Machine-learning estimates, not calculations

We ran ML-predicted r²SCAN+rVV10 on Rh(111) deposited on TaB(101) (CrB type) (remark: this method has passed no lab check, and failed one on pairs that react) and found that its work of separation is 4.73 J/m². We ran ML-predicted r²SCAN+rVV10 on P21/m Ta2Se3(10-1) on P4/nmm LaOF(100) (remark: this method failed a lab check: work of separation) and found that its work of separation is 0.49 J/m². When hexagonal Be(0001) covered by cubic ThN(111) is calculated with ML-predicted r²SCAN+rVV10, the work of separation is 3.19 J/m². We ran ML-predicted r²SCAN+rVV10 on CrB-type NiB(111) covered by hexagonal Ru(10-10) and found that its work of separation is 4.57 J/m². When tetragonal YSi2(103) covered by tetragonal TiAl3(101) is calculated with ML-predicted r²SCAN+rVV10, the work of separation is 2.61 J/m². When cubic ScF3(110) covered by hexagonal WS2(0001) is calculated with ML-predicted r²SCAN+rVV10, the work of separation is 0.19 J/m². We ran ML-predicted r²SCAN+rVV10 on P4/nmm WO3(001) on F-43m AlP(110) and found that its work of separation is 0.78 J/m². We ran ML-predicted r²SCAN+rVV10 on K(110) deposited on YVO4(110) (zircon type) (remark: this method failed a lab check: a work of adhesion's change between two substrates) and found that its work of separation is 0.71 J/m². We ran ML-predicted r²SCAN+rVV10 on orthorhombic TiGe2(010) covered by D022 NbGa3(101) and found that its work of separation is 2.6 J/m². We ran ML-predicted r²SCAN+rVV10 on tetragonal MnGa(001) covered by monoclinic Nb2Se(001) and found that its work of separation is 2.2 J/m². We ran ML-predicted r²SCAN+rVV10 on hexagonal MoC(11-20) covered by bcc K(110) and found that its work of separation is 1.11 J/m². When tetragonal LiOH(001) covered by NaCl-type HoAs(100) is calculated with ML-predicted r²SCAN+rVV10 (remark: this method failed a lab check: work of separation), the work of separation is 0.47 J/m². We ran ML-predicted r²SCAN+rVV10 on hexagonal Si3N4(10-10) covered by rhombohedral GeSb2Te4(0001) and found that its work of separation is 0.74 J/m². We ran ML-predicted r²SCAN+rVV10 on fcc Au(111) covered by cubic LaZn(110) and found that its work of separation is 2.72 J/m². When I-4 Zr3Te(100) on Fm-3m TbAs(100) is calculated with ML-predicted r²SCAN+rVV10, the work of separation is 1.9 J/m². We ran ML-predicted r²SCAN+rVV10 on P63/mmc MgMoN2(0001) on I41/a CaMoO4(112) and found that its work of separation is 1.5 J/m².